film of nickel (111) on tantalum pentoxide (110) by ML-r2SCAN+rVV10 (remark: this method failed a lab check) -> work of separation W_sep 1.4 J m-2
monoclinic NaZrPaSi₂Ge₂O₁₁ [C2/c] by ML-r2SCAN -> mh 3.1 mₑ
monoclinic MgCdBe₂S₄ [Pc] by ML-HSE06 -> predicted bandgap 4.2 eV
tetragonal SrRh₂InSi [P4/nmm], neutral vacancy on the rhodium sublattice (VRh), Rh-rich limit by ML-r2SCAN -> formation energy 1.7 eV
amorphous Sr60Mo40 oxide by ML-r2SCAN+rVV10 (remark: a learned potential made the glass) -> formation energy per atom (E_form) -2.9 eV per atom
triclinic KMnW₂O₈ [P1̄] by ML-HSE06 -> electronic part of the relative permittivity (εel) 3.7
Ge3Sb2Se6 [R-3m] by ML-r2SCAN+rVV10 -> shear modulus G 27 GPa
Mo host with I solute at T = 450 K by ML-r2SCAN -> free energy change per solute atom on segregation from the bulk to grain boundaries -1.8 eV
face-centered cubic Pt, dilute P solute by ML-r2SCAN -> heat of solution ΔH_sol from the pure element 0.4 eV
zincblende MnTe, interstitial manganese (Mnᵢ) diffusion, ion charge: 2, path: the easiest by ML-HSE06 on a learned potential's paths -> activation energy for migration 0.8 eV
Ba2ScNbS6 [R3] by ML-HSE06 -> electronic part of the relative permittivity (εel) 8
Tl4PaSe4 [C2/m], Tl vacancy, in the growth that favours it most by ML-r2SCAN+rVV10 with HSE06 band edges (remark: further charges may be stable) -> formation energy ΔEf with the Fermi level at the center of the bandgap 0.0 eV